Surrogate-model predictions

formula, space group, case, method, result
2H-WSe2, -, defect pair of an arsenic dopant on a selenium site and a zinc dopant on a tungsten site, ML-estimated HSE06, binding energy (positive if they attract) (Fermi level at mid-gap) -0.08 eV
HfO2, Pca2_1, defect pair of a molybdenum dopant on a hafnium site and a scandium dopant on a hafnium site, ML-estimated HSE06, binding energy (positive if they attract) (between neutral defects) 2.74 eV
alpha-GaN, -, defect pair of a boron dopant on a gallium site and an interstitial cobalt atom, ML-HSE06, binding energy (positive if they attract) (B_Ga(0) + Co_i(+3) → B_Ga–Co_i(+3)) 1.38 eV
c-In2O3, -, defect pair of a nitrogen dopant on an oxygen site and an interstitial chlorine atom, ML-estimated HSE06, binding energy (positive if they attract) (N_O(+2) + Cl_i(+1) → N_O–Cl_i(+3)) -0.25 eV
α-quartz GeO2, -, defect pair of an aluminum dopant on a germanium site and an interstitial nickel atom, surrogate HSE06, binding energy (positive if they attract) (Al_Ge(-1) + Ni_i(+2) → Al_Ge–Ni_i(+1)) 2.23 eV
diamond (C), -, defect pair of substitutional lithium and a carbon self-interstitial, ML-predicted HSE06, binding energy (positive if they attract) (Li_C(0) + C_i(+1) → Li_C–C_i(+1)) 8.29 eV
alpha-Al2O3, -, defect pair of a lanthanum dopant on an aluminum site and an interstitial copper atom, estimated HSE06, binding energy (positive if they attract) (between neutral defects) 0.58 eV
ordered Hf0.5Zr0.5O2, Pc, "defect pair of a nitrogen dopant on an oxygen site and a zirconium-on-hafnium antisite, ordered alloy", ML-predicted HSE06, binding energy (positive if they attract) (N_O(+5) + Zr_Hf(0) → N_O–Zr_Hf(+5)) 0.17 eV
4H-SiC, P63mc, P on C's site next to interstitial Fe, surrogate HSE06, binding energy (positive if they attract) (P_C(+1) + Fe_i(+1) → P_C–Fe_i(+2)) -0.51 eV
HfSiO4, I4_1/amd, defect pair of a molybdenum dopant on a hafnium site and a nickel dopant on a silicon site, surrogate HSE06, binding energy (positive if they attract) (Mo_Hf(+2) + Ni_Si(-1) → Mo_Hf–Ni_Si(+1)) 1.11 eV
ZB InP, -, defect pair of a titanium dopant on an indium site and an interstitial copper atom, estimated HSE06, binding energy (positive if they attract) (between neutral defects) 0.16 eV
quartz (SiO2), P3_221, defect pair of a barium dopant on a silicon site and a gallium dopant on a silicon site, ML-estimated HSE06, binding energy (positive if they attract) (Fermi level at the conduction band's bottom) -1.66 eV
ceria (CeO2), Fm-3m, defect pair of a gallium dopant on an oxygen site and a niobium dopant on a cerium site, estimated HSE06, binding energy (positive if they attract) (Ga_O(-1) + Nb_Ce(-1) → Ga_O–Nb_Ce(-2)) 1.13 eV
cubic Sc2O3, -, defect pair of a bromine dopant on an oxygen site and a nitrogen dopant on an oxygen site, surrogate HSE06, binding energy (positive if they attract) (Fermi level at mid-gap) 0.44 eV
tetragonal SrTiO3, I4/mcm, F on O's site next to Lu on Sr's site, ML-predicted HSE06, binding energy (positive if they attract) (between neutral defects) -0.19 eV
hexagonal BN, -, defect pair of an oxygen dopant on a nitrogen site and a strontium dopant on a boron site, ML-estimated HSE06, binding energy (positive if they attract) (O_N(+1) + Sr_B(-1) → O_N–Sr_B(0)) 3.75 eV
diamond-cubic Ge, -, defect pair of substitutional tellurium and substitutional zinc, estimated HSE06, binding energy (positive if they attract) (Fermi level at mid-gap) 1.45 eV
monoclinic ZrO2, -, defect pair of a copper dopant on a zirconium site and an interstitial hydrogen atom, ML-estimated HSE06, binding energy (positive if they attract) (Cu_Zr(+1) + H_i(+1) → Cu_Zr–H_i(+2)) 0.32 eV
Si2N2O, Cmc2_1, defect pair of a nitrogen-site vacancy and an oxygen-site vacancy, estimated HSE06, binding energy (positive if they attract) (v_N(-1) + v_O(0) → v_N–v_O(-1)) 0.83 eV
wurtzite ZnO, -, defect pair of a carbon dopant on an oxygen site and a gallium dopant on a zinc site, ML-HSE06, binding energy (positive if they attract) (C_O(+2) + Ga_Zn(+1) → C_O–Ga_Zn(+3)) -0.95 eV
diamond cubic Si, Fd-3m, defect pair of substitutional bismuth and an interstitial lithium atom, ML-predicted HSE06, binding energy (positive if they attract) (Bi_Si(0) + Li_i(+1) + e⁻ → Bi_Si–Li_i(0)) 0.18 eV
zinc-blende SiGe, F-43m, "vanadium (V, which isn't a vacancy) on Ge's site next to interstitial F, an ordered alloy", ML-predicted HSE06, binding energy (positive if they attract) (vanadium_Ge(+1) + F_i(+1) → vanadium_Ge–F_i(+2)) 0.47 eV
beta-Si3N4, P63/m, La on Si's site next to P on N's site, ML-predicted HSE06, binding energy (positive if they attract) (La_Si(+1) + P_N(+2) + h⁺ → La_Si–P_N(+4)) 3.33 eV
sphalerite-type CdTe, -, defect pair of a scandium dopant on a cadmium site and an interstitial lithium atom, surrogate HSE06, binding energy (positive if they attract) (between neutral defects) -0.3 eV
wurtzite BeO, -, defect pair of a gallium dopant on a beryllium site and an interstitial hydrogen atom, estimated HSE06, binding energy (positive if they attract) (Ga_Be(-3) + H_i(-1) → Ga_Be–H_i(-4)) -0.78 eV
cubic ZnS, -, defect pair of an indium dopant on a zinc site and a tantalum dopant on a zinc site, ML-HSE06, binding energy (positive if they attract) (Fermi level at the conduction band's bottom) 0.37 eV
MgO, Fm-3m, Hf on Mg's site next to a vacancy of O, ML-predicted HSE06, binding energy (positive if they attract) (Hf_Mg(+1) + v_O(0) → Hf_Mg–v_O(+1)) 0.65 eV
monoclinic Ga2O3, -, defect pair of a calcium dopant on a gallium site and a cadmium dopant on a gallium site, surrogate HSE06, binding energy (positive if they attract) (Ca_Ga(0) + Cd_Ga(0) → Ca_Ga–Cd_Ga(0)) 0.38 eV
cubic GaAs, -, defect pair of a boron dopant on a gallium site and a beryllium dopant on a gallium site, ML-estimated HSE06, binding energy (positive if they attract) (B_Ga(0) + Be_Ga(-1) → B_Ga–Be_Ga(-1)) -0.07 eV
zinc-blende GaP, -, defect pair of a hafnium dopant on a gallium site and a zirconium dopant on a gallium site, ML-estimated HSE06, binding energy (positive if they attract) (Hf_Ga(+1) + Zr_Ga(-1) → Hf_Ga–Zr_Ga(0)) 0.6 eV
α-SnO, P4/nmm, P on Sn's site next to S on O's site, estimated HSE06, binding energy (positive if they attract) (between neutral defects) 0.34 eV
rutile (TiO2), -, defect pair of a copper dopant on a titanium site and a silicon dopant on a titanium site, estimated HSE06, binding energy (positive if they attract) (Cu_Ti(-1) + Si_Ti(0) → Cu_Ti–Si_Ti(-1)) 0.32 eV